These calculated values have been blurred a little, so none is exact.

The predicted E(impurity in Ge) − E(impurity in Si) for B in place of Ge or Si at the interface of Ge on Si(001) (1.69×10¹⁴ per cm²), using approximate r²SCAN, is -0.5 eV.
The work of separation obtained with approximate r²SCAN+rVV10 for the P4/mbm Hf3Ge2(100)/P42/nmc ZrO2(001) interface (remark: this method failed a lab check: work of separation) is 2.21 J m-2.
Applied to a defect pair of phosphorus on the silicon site and lanthanum on the zirconium site (P_Si–La_Zr) in zircon (ZrSiO4) (remark: some electrons of P_Si(-3) may be the host's own), approximate HSE gives the complex binding energy (Fermi level at the host's own trapped electron's level, energy released on pairing) as about -0.37 eV.
What does approximate r²SCAN+rVV10 with HSE06 band edges give for the conduction band offset E_c(Mo0.75W0.25Se2) − E_c(MoSeTe) of 1L-MoxW1−xSe2 (x = 0.75)/1L-MoSeTe? -0.46 eV.
If you need the E_b (solute–vacancy, positive = attractive) for Au migration by the vacancy mechanism in Rh (Fm-3m, fcc, on Rh's site, paired with a vacancy of Rh), approximate r²SCAN gives 0.27 eV.
Based on approximate r²SCAN, the interface segregation energy with respect to a bulk-like site in In0.25Ga0.75N for Sn in place of Ga or In at the interface of In0.25Ga0.75N on GaN(0001) (0.95×10¹⁴ per cm²) is estimated at 0.0 eV.
For the conduction band offset E_c(PtS2) − E_c(PbI2) of PtS2 on PbI2, approximate r²SCAN+rVV10 with HSE06 band edges yields 0.1 eV.
For a defect pair of zirconium on the aluminum site and calcium on the aluminum site (Zr_Al–Ca_Al) in α-Al2O3 (R-3c, #167), the complex binding energy (neutral defects, energy released on pairing) expected from approximate HSE is about 5.8 eV.
The approximate r²SCAN result for the work of adhesion W_ad for rigid separation of largely disordered Y3Nb deposited on Al2O3 (remark: a learned potential made the glass) is 4.05 J m-2.
Our approximate r²SCAN estimate of the upper limit on E_mig for 3D diffusion for Zn migration by the vacancy mechanism in La2O3 (P-3m1, hexagonal, on La's site, paired with a vacancy of La, charge -4) (remark: The guest and the vacancy have formal charges of one sign, so they may repel, and be kept together only by the definition) is 1.36 eV.
The approximate r²SCAN+rVV10 value of the work of separation for Cu(111) on top of Zr-terminated SrZrO3(101) (remark: this method failed a lab check: a work of adhesion's change between two substrates) is 0.73 J m-2.
